Values estimated by a neural network for possibly hypothetical materials (not simulated directly).

rhombohedral Ga<sub>2</sub>O<sub>3</sub>(0001)/cubic SrMnO<sub>3</sub>(111) interface by ML-r2SCAN+rVV10 -> interface dipole 0.70 eV
cubic Cs<sub>2</sub>GeF<sub>6</sub>(110)/cubic BaSnO<sub>3</sub>(100) interface by ML-r2SCAN+rVV10 -> interface dipole -0.39 eV
Pbca HfO2(001) on Pbcn CaNb2O6(010) by ML-r2SCAN+rVV10 -> interface dipole 0.57 eV
P4/nmm HfSiS(001) on P42/mnm MgF2(110) by ML-r2SCAN+rVV10 -> interface dipole -0.02 eV
β′-TaRu(110)/cubic CdTe(110) interface by ML-r2SCAN+rVV10 -> interface dipole 0.68 eV
hexagonal Hf<sub>2</sub>S(10-12)/monoclinic LaTaO<sub>4</sub>(001) interface, fit 2 by ML-r2SCAN+rVV10 -> interface dipole 1.30 eV
Fm-3m LiCl(100) on Fm-3m Rb2SnCl6(100) by ML-r2SCAN+rVV10 -> interface dipole 0.63 eV
cubic RbI(100)/cubic KTaO<sub>3</sub>(100) interface by ML-r2SCAN+rVV10 -> interface dipole 1.01 eV
cubic GaP(111)B/chalcopyrite CaGeN<sub>2</sub>(101) interface by ML-r2SCAN+rVV10 -> interface dipole 2.32 eV
tetragonal Sr<sub>4</sub>P<sub>2</sub>O(001)/cubic LaN(100) interface by ML-r2SCAN+rVV10 -> interface dipole 0.37 eV
hexagonal YCuO<sub>2</sub>(11-20)/orthorhombic BaB<sub>2</sub>Se<sub>6</sub>(001) interface by ML-r2SCAN+rVV10 -> interface dipole -0.64 eV
Fm-3m CrN(100) on R-3m Sr3P2O8(0001) by ML-r2SCAN+rVV10 -> interface dipole 2.40 eV
cubic MgAl<sub>2</sub>O<sub>4</sub>(111)/α-Zn<sub>2</sub>SiO<sub>4</sub>(21-31) interface by ML-r2SCAN+rVV10 -> interface dipole -2.44 eV
P41212 MgAs4(100) on Fm-3m Na2O(111) by ML-r2SCAN+rVV10 -> interface dipole 2.08 eV
δ-ZnCl<sub>2</sub>(010)/cubic RbF(100) interface, fit 2 by ML-r2SCAN+rVV10 -> interface dipole 1.93 eV
R-3 CaPtF6(11-20) on Fd-3m CoAl2O4(100) by ML-r2SCAN+rVV10 -> interface dipole -0.44 eV
hexagonal MoS<sub>2</sub>(0001)/γ-Sr<sub>2</sub>GeSe<sub>4</sub>(010) interface by ML-r2SCAN+rVV10 -> interface dipole 0.39 eV
monoclinic Ga<sub>2</sub>Se<sub>3</sub>(010)/orthorhombic Si<sub>2</sub>N<sub>2</sub>O(010) interface, fit 4 by ML-r2SCAN+rVV10 -> interface dipole -0.53 eV
Imma Ca3GeO(121) on F-43m SiC(110) by ML-r2SCAN+rVV10 -> interface dipole -2.74 eV
Pnma PbBr2(100) on P63/mmc InSe(0001) by ML-r2SCAN+rVV10 -> interface dipole 0.03 eV
cubic MgPd(100)/PbMg<sub>2</sub>Bi<sub>2</sub>(10-11) [P-3m1] interface by ML-r2SCAN+rVV10 -> interface dipole 0.79 eV
Cmcm BaCu4S3(011) on P-3m1 HfS2(0001) by ML-r2SCAN+rVV10 -> interface dipole -0.74 eV
cubic ScAl<sub>3</sub>(100)/cubic InSb(110) interface by ML-r2SCAN+rVV10 -> interface dipole -0.22 eV
Pm-3m CuAu3(111) on Pnma CaTiO3(001), fit 2 by ML-r2SCAN+rVV10 -> interface dipole 1.19 eV
Pna21 MgGeN2(100) on Fm-3m PbS(111) by ML-r2SCAN+rVV10 -> interface dipole 0.72 eV
hexagonal AlN(11-20)/tetragonal MnF<sub>2</sub>(100) interface by ML-r2SCAN+rVV10 -> interface dipole -0.93 eV
trigonal La<sub>2</sub>O<sub>2</sub>S(01-11)/trigonal SiO<sub>2</sub>(10-10) interface, fit 3 by ML-r2SCAN+rVV10 -> interface dipole -2.58 eV
C2/c CaAl4O7(100) on I4/mcm BaTe2(101) by ML-r2SCAN+rVV10 -> interface dipole -0.64 eV
cubic TbHg(100)/tetragonal CuBSe<sub>2</sub>(110) interface by ML-r2SCAN+rVV10 -> interface dipole -1.01 eV
monoclinic TaSe<sub>3</sub>(10-1)/rhombohedral RbLuO<sub>2</sub>(0001) interface by ML-r2SCAN+rVV10 -> interface dipole 3.65 eV
Fm-3m MgO(100) on P43212 ZnP2(001) by ML-r2SCAN+rVV10 -> interface dipole -1.11 eV
monoclinic Nb<sub>2</sub>O<sub>5</sub>(100)/rhombohedral InF<sub>3</sub>(0001) interface by ML-r2SCAN+rVV10 -> interface dipole -0.27 eV